Estimated by a model fitted to DFT

## α-Al2O3, Ca_Al substitutional defect in the first coordination shell of a single Cd atom replacing Al
ML-estimated HSE06 results
remark: shallow levels aren't counted
thermodynamic charge transition level (0/-1) from the valence band: 1.17 eV

## anatase TiO2 (I41/amd), Cl on O's site next to interstitial Li
surrogate HSE06 results
remark: shallow levels aren't counted
+4/+2 level relative to the VBM: 1.06 eV

## 4H-SiC (P63mc), C atom at an interstitial site beside K at a Si site
ML-HSE06 results
remark: shallow levels aren't counted
ε(0/-1) above the valence band maximum: 1.64 eV

## HfO2 (Pca21), one Lu atom in place of a host Hf atom paired with the S_O substitutional defect at nearest-neighbour distance
estimated HSE06 results
remark: shallow levels aren't counted
location of ε(+1/-1) above the valence band edge: 2.24 eV

## rutile SnO2, one Si atom in place of a host Sn atom immediately neighbouring Na occupying one Sn site
ML-HSE06 results
remark: shallow levels aren't counted
ε(-2/-3) referenced to the valence band edge: 1.98 eV

## silicon, first-neighbour pair formed by an extra Ni atom between lattice sites and S at a site normally held by Si
estimated HSE06 results
remark: shallow levels aren't counted
ε(+2/+1) − E_V: 0.39 eV

## wurtzite AlN, In-on-Al substitution paired with B substituting for Al at nearest-neighbour distance
ML-estimated HSE06 results
remark: shallow levels aren't counted
thermodynamic charge transition level (+1/0) from the valence band: 0.64 eV

## zinc-blende CdTe, titanium substituting for cadmium paired with a Ti_Cd substitution
surrogate HSE06 results
remark: shallow levels aren't counted
transition level above valence band (+2/+1): 0.89 eV

## bixbyite Y2O3, first-neighbour pair formed by a single Li interstitial and the Zn-on-Y substitution
ML-estimated HSE06 results
remark: shallow levels aren't counted
+1/0 charge-state transition energy above the VBM: 0.8 eV

## wurtzite GaN, Cl atom at an interstitial site beside a C interstitial
ML-estimated HSE06 results
remark: shallow levels aren't counted
+2/+1 level relative to the VBM: 0.83 eV

## wurtzite BeO (P63mc), substitutional selenium on the oxygen sublattice next to the oxygen vacancy
ML-HSE06 results
remark: shallow levels aren't counted
(+3/+2) level measured from the valence band maximum: 0.39 eV

## monoclinic ZrO2 (P21/c), complex of Ca on the Zr sublattice and a single Be interstitial at nearest-neighbour separation
estimated HSE06 results
remark: shallow levels aren't counted
location of ε(+2/0) above the valence band edge: 0.82 eV

## zinc-blende ZnSe (F-43m), 1NN complex of the Be_i defect with substitutional Mo on the Zn site
surrogate HSE06 results
remark: shallow levels aren't counted
+2/+1 ionization level above the VBM: 1.39 eV

## periclase (MgO), Ba on Mg's site next to interstitial Na
estimated HSE06 results
remark: shallow levels aren't counted
transition level above valence band (+2/+1): 0.28 eV

## InGaZnO4 (P2/m), Fe occupying one Zn site as a nearest neighbour of the Y_Zn substitutional defect, an ordered alloy
estimated HSE06 results
remark: shallow levels aren't counted
(+2/+1) level measured from the valence band maximum: 1.79 eV

## zinc-blende GaP, single P vacancy paired with Na at a site normally held by Ga at nearest-neighbour distance
ML-HSE06 results
remark: shallow levels aren't counted
-1/-2 ionization level above the VBM: 1.88 eV

## zinc-blende AlAs, N in place of one As atom paired with an extra, interstitial Ni atom
ML-predicted HSE06 results
remark: shallow levels aren't counted
transition level above valence band (+2/+1): 0.1 eV

## C (Fd-3m), nearest-neighbour configuration of the Sn-on-C substitution and the Fe-on-C substitution
estimated HSE06 results
remark: shallow levels aren't counted
transition level above valence band (+2/+1): 0.54 eV

## bixbyite In2O3, interstitial O beside a Sb_In substitution
ML-estimated HSE06 results
remark: shallow levels aren't counted
+2/0 thermodynamic level (from VBM): 1.6 eV

## alpha-quartz SiO2, one B atom in place of a host Si atom next to a single Be atom replacing Si
ML-predicted HSE06 results
remark: shallow levels aren't counted
energy of the +1/0 transition above the valence band top: 0.19 eV

## rutile GeO2, In on Ge's site next to Y on Ge's site
estimated HSE06 results
remark: shallow levels aren't counted
ε(-1/-2) − E_V: 1.24 eV

## β-Si3N4, first-neighbour pair formed by the Sn_Si substitutional defect and substitutional Na on the Si site
ML-predicted HSE06 results
remark: shallow levels aren't counted
E(-2/-3) − E_VBM: 2.65 eV

## h-BN (P63/mmc), P on N's site next to Si on N's site
ML-predicted HSE06 results
remark: shallow levels aren't counted
ε(+1/0) referenced to the valence band edge: 2.76 eV

## zircon-type HfSiO4, extra Mn atom between lattice sites as a nearest neighbour of In substituting for Hf
ML-predicted HSE06 results
remark: shallow levels aren't counted
location of ε(+2/+1) above the valence band edge: 2.21 eV

## wurtzite ZnO, Be_Zn substitution paired with substitutional carbon on the oxygen sublattice
ML-HSE06 results
remark: shallow levels aren't counted
thermodynamic charge transition level (+1/0) from the valence band: 1.22 eV

## cubic GaAs, As atom occupying a Ga site next to Sr on the Ga site
ML-estimated HSE06 results
remark: shallow levels aren't counted
transition level for +1/0 relative to the VBM: 0.82 eV

## β-Ga2O3 (C2/m), Se on O's site next to interstitial Ga
estimated HSE06 results
remark: shallow levels aren't counted
+3/+1 charge-state transition energy above the VBM: 3.58 eV

## zinc-blende BAs, Si occupying one B site and a single Li interstitial side by side
estimated HSE06 results
remark: shallow levels aren't counted
+2/0 charge-state transition energy above the VBM: 1.58 eV

## ZrSiO4 (I41/amd), substitutional W on the Si sublattice paired with a vacancy on the Zr site
surrogate HSE06 results
remark: shallow levels aren't counted
ε(+1/0) − E_V: 0.99 eV

## Hf0.5Zr0.5O2 in hafnia's polar orthorhombic form, with Hf and Zr in alternate (001) planes, nearest-neighbor pair of an extra, interstitial manganese atom and magnesium substituting for zirconium
ML-estimated HSE06 results
remark: shallow levels aren't counted
position of the +4/+3 level above the VBM: 0.92 eV